# Output of a DFT surrogate for materials that may not exist (not simulated directly)

Compound; Functional; Remark; Predicted Tauc bandgap Eg [eV]
Sn25.4Ta4.6Si2.6O67.4 glass; ML-r²SCAN with HSE06's shift; "a learned potential made the glass; this method failed a lab check"; 2.98
GeSeS glass (atomic ratio Ge:Se:S = 27:62:11); ML-r²SCAN with HSE06's shift; "a learned potential made the glass; this method failed a lab check"; 1.80
amorphous Zr56Bi36Nb8 oxide; ML-r²SCAN with HSE06's shift; "a learned potential made the glass; this method failed a lab check"; 3.78
Si29Hf4.3O66.7 glass; ML-r²SCAN with HSE06's shift; "a learned potential made the glass; this method failed a lab check"; 6.60
Zr20Si13.3O66.7 glass; ML-r²SCAN with HSE06's shift; "a learned potential made the glass; this method failed a lab check"; 5.42
amorphous Zr54Mo46 oxynitride with 10% N; ML-r²SCAN with HSE06's shift; "a learned potential made the glass; this method failed a lab check"; 3.62
Si29.8Pb3.2Sr2.1O64.9 glass; ML-r²SCAN with HSE06's shift; "a learned potential made the glass; this method failed a lab check"; 5.49
Ti27.8Ba8.3O63.9 glass; ML-r²SCAN with HSE06's shift; "a learned potential made the glass; this method failed a lab check"; 4.26
Y34.4B5.6O60 glass; ML-r²SCAN with HSE06's shift; "a learned potential made the glass; this method failed a lab check"; 5.39
amorphous Al79Y13Si5P3 oxide; ML-r²SCAN with HSE06's shift; "a learned potential made the glass; this method failed a lab check"; 5.96
amorphous Si70W14Ca11Zn5 oxide; ML-r²SCAN with HSE06's shift; "a learned potential made the glass; this method failed a lab check"; 4.81
HfTeSe glass (atomic ratio Hf:Te:Se = 25:19:56); ML-r²SCAN with HSE06's shift; "a learned potential made the glass; this method failed a lab check"; 1.56
amorphous Al81Mg19 oxide; ML-r²SCAN with HSE06's shift; "a learned potential made the glass; this method failed a lab check"; 5.26
Hf29.4Y4.8O65.9 glass; ML-r²SCAN with HSE06's shift; "a learned potential made the glass; this method failed a lab check"; 5.49
amorphous Te43Ge41Ti10Nb6 oxide; ML-r²SCAN with HSE06's shift; "a learned potential made the glass; this method failed a lab check"; 3.89
Ti26.7Hf4.8Mg2.7O65.8 glass; ML-r²SCAN with HSE06's shift; "a learned potential made the glass; this method failed a lab check"; 4.09
AgGeAs glass (atomic ratio Ag:Ge:As = 17:62:21); ML-r²SCAN with HSE06's shift; "a learned potential made the glass; this method failed a lab check"; 0.28
SbTeSe glass (atomic ratio Sb:Te:Se = 31:12:57); ML-r²SCAN with HSE06's shift; "a learned potential made the glass; this method failed a lab check"; 1.05
amorphous Ga26Se74; ML-r²SCAN with HSE06's shift; "a learned potential made the glass; this method failed a lab check"; 1.38
AgSiSe glass (atomic ratio Ag:Si:Se = 24:29:47); ML-r²SCAN with HSE06's shift; "a learned potential made the glass; this method failed a lab check"; 1.47
AsSbPTe glass (atomic ratio As:Sb:P:Te = 5:17:34:44); ML-r²SCAN with HSE06's shift; "a learned potential made the glass; this method failed a lab check"; 0.57
Si22.6B8.6P3.1O65.8 glass; ML-r²SCAN with HSE06's shift; "a learned potential made the glass; this method failed a lab check"; 8.09
GeSeS glass (atomic ratio Ge:Se:S = 56:33:11); ML-r²SCAN with HSE06's shift; "a learned potential made the glass; this method failed a lab check"; 0.65
AsTeS glass (atomic ratio As:Te:S = 35:59:6); ML-r²SCAN with HSE06's shift; "a learned potential made the glass; this method failed a lab check"; 0.69
La12.4P9.4B9Ca6.8O62.4 glass; ML-r²SCAN with HSE06's shift; "a learned potential made the glass; this method failed a lab check"; 6.40
amorphous Ge41Sn16Se43; ML-r²SCAN with HSE06's shift; "a learned potential made the glass; this method failed a lab check"; 0.62
Al21.1La15Hf5.7Si2.2O28N28 glass; ML-r²SCAN with HSE06's shift; "a learned potential made the glass; this method failed a lab check"; 3.67
amorphous Al68Ir32 oxide; ML-r²SCAN with HSE06's shift; "a learned potential made the glass; this method failed a lab check"; 4.18
Te22.7Bi9.2Al3.5O64.5 glass; ML-r²SCAN with HSE06's shift; "a learned potential made the glass; this method failed a lab check"; 3.64
SiSeS2 glass; ML-r²SCAN with HSE06's shift; "a learned potential made the glass; this method failed a lab check"; 2.58
amorphous Sn37Ti35Pb17Bi11 oxide; ML-r²SCAN with HSE06's shift; "a learned potential made the glass; this method failed a lab check"; 3.59
Lu30.8Si8.7O54.5N6.1 glass; ML-r²SCAN with HSE06's shift; "a learned potential made the glass; this method failed a lab check"; 4.53